Q: What does ML-HSE06 + SOC give for the Zn0.25Cd0.5Mg0.25Te/InxAl1−xSb (x = 0.125) heterojunction on InAs0.9375Sb0.0625(110) (remark: this method failed a lab check)?
A: The VBO (Zn0.25Cd0.5Mg0.25Te − In0.125Al0.875Sb) is -0.57 eV.

Task: estimate the ML-r²SCAN result for Sc4Rh2PdTi [R-3m].
Answer: shear modulus G 43.5 GPa

Task: estimate the ML-r²SCAN with HSE06 band edges result for MgPd on 6H-SiC(000-1) (remark: this method failed a lab check).
Answer: n-type barrier height 1.44 eV

Q: What does ML-r²SCAN+rVV10 give for a v_K[0] center in KGaTe2 [I4/mcm] (K-rich)?
A: The formation energy is 3.25 eV.

Task: estimate the ML-HSE06 + SOC result for In0.625Ga0.375P/In0.3125Al0.1875Ga0.5As on GaAs(001) (remark: this method failed a lab check).
Answer: VBO (In0.625Ga0.375P − In0.3125Al0.1875Ga0.5As) -0.45 eV

Q: What does ML-r²SCAN give for ThFe2Al [Pmma]?
A: The incompressibility is 93 GPa.

Q: What does ML-r²SCAN give for LiGeSi2As3 [C2/m]?
A: The ε(0) is 11.4.

Task: estimate the ML-r²SCAN result for Hf8In2C3N3 [P-3m1].
Answer: plasma frequency 2.84 eV

Q: What does ML-HSE give for interstitial Al in Na3Al3Si5Pd4Se20 [R-3] (remark: further charges may be stable)?
A: The charge-state transition level (+/0) referenced to the VBM is 1.79 eV.

Q: What does ML-r²SCAN+rVV10 give for monolayer PdSe2 on Cu(111)?
A: The unrelaxed W_sep is 1.87 J/m².

Q: What does ML-r²SCAN give for the (100) surface of KSe5 [Pnma]?
A: The ionization energy is 4.89 eV.

Q: What does ML-r²SCAN with HSE06 band edges give for ScNi2 on top of O-terminated diamond(111) (remark: this method failed a lab check)?
A: The n-type barrier height is 4.14 eV.

Task: estimate the ML-r²SCAN result for the (110) surface of Ru2MnY [Fm-3m].
Answer: DFT-r2SCAN adsorption energy of atomic oxygen -1.81 eV

Q: What does ML-r²SCAN give for GeCuCrSe3 [P21/m]?
A: The hole effective mass is 0.77 m₀.

Task: estimate the ML-HSE result for non-crystalline Si0.13Sb0.11Te0.76 (remark: a learned potential made the glass).
Answer: predicted bandgap without tail states 1.35 eV

Task: estimate the ML-r²SCAN+rVV10 result for Zr as a dilute alloying solute in Ga [R-3m].
Answer: solution energy referenced to the solute's elemental chemical potential -0.77 eV

Q: What does ML-HSE06 + SOC give for In0.875Al0.125P/In0.5625Ga0.4375As0.125P0.25Sb0.625 on In0.4375Ga0.5625As(001) (remark: this method failed a lab check)?
A: The VBO (In0.875Al0.125P − In0.5625Ga0.4375As0.125P0.25Sb0.625) is -1.17 eV.

Task: estimate the ML-r²SCAN result for Fe3Co8ZnGa4 [Pm-3m].
Answer: predicted band gap E_g 0.00 eV

Task: estimate the ML-r²SCAN result for LaIrPtZn5 [Imm2].
Answer: shear modulus G 29.2 GPa

Q: What does ML-r²SCAN+U give for MgPtF6 [P-31c] (remark: without LO-TO splitting)?
A: The maximum zone-center phonon frequency (no LO-TO splitting) is 649 1/cm.

Task: estimate the ML-HSE06 + SOC result for Al0.375Ga0.625As/In0.0625Al0.75Ga0.1875As0.3125P0.6875 on AlP(001) (remark: this method failed a lab check).
Answer: CBO (In0.0625Al0.75Ga0.1875As0.3125P0.6875 − Al0.375Ga0.625As) -0.35 eV

Q: What does ML-r²SCAN+rVV10 give for La6Se2PS3 [C2/m]?
A: The predicted band gap E_g is 0.00 eV.

Task: estimate the ML-r²SCAN with HSE06 band edges result for a Hf_In center in Ag3InHfO5 [Cm] (remark: further charges may be stable).
Answer: charge-state transition level (+/0) referenced to the VBM 1.94 eV

Task: estimate the ML-r²SCAN with HSE06 band edges result for an O_i center in Cs2CaP4O12 [I-4] (remark: further charges may be stable).
Answer: charge-state transition level (+/0) referenced to the VBM 1.63 eV

Task: estimate the ML-r²SCAN+rVV10 result for R-3c TeO3(01-12) on Pmc21 AlInN2(010) [wurtzite (10-10)] (remark: this method failed a lab check).
Answer: ideal work of separation 2.15 J/m²

Task: estimate the ML-r²SCAN result for amorphous As43Ca32Sn20Hf5 oxide (remark: a learned potential made the glass).
Answer: static dielectric constant 11.4

Task: estimate the ML-r²SCAN result for the (11-20) surface plane of Zr8Sc8In2N13 [R3m].
Answer: electron work function 3.03 eV

Q: What does ML-r²SCAN with hybrid band edges give for 4H-SiC with an a-LaLuO3 overlayer (remark: a learned potential made the glass; this method failed a lab check)?
A: The conduction-band offset ΔE_c (LaLuO3 minus 4H-SiC) is 0.08 eV.

Task: estimate the ML-r²SCAN result for non-crystalline Zn0.81N0.19 (2.540 g/cm3) (remark: a learned potential made the glass).
Answer: static dielectric constant 18.2

Q: What does ML-r²SCAN give for NaRaPO4 [I-4]?
A: The ε(0) is 9.2.

Task: estimate the ML-r²SCAN+rVV10 result for non-crystalline Ta0.81Ga0.13Y0.06O2.31 (remark: a learned potential made the glass).
Answer: formation energy -2.97 eV per atom

Q: What does ML-r²SCAN give for Sr3Zn3Co3As4Rh2 [P-6]?
A: The incompressibility is 81 GPa.